According to ML-r2SCAN, LiPr2Ni2 (No. 71) (remark: 4f levels left out) has a predicted E_gap of 0.00 eV.
At the ML-HSE06 level, AgIF4 (No. 15) shows a predicted E_gap of 3.58 eV.
According to ML-r2SCAN, RhInBi (No. 216) has a B0 of 101 GPa.
According to ML-RPBE, a (11-20)-oriented surface of NiCoSn2 (No. 164) has a hydrogen adsorption energy calculated with the RPBE functional of -0.48 eV.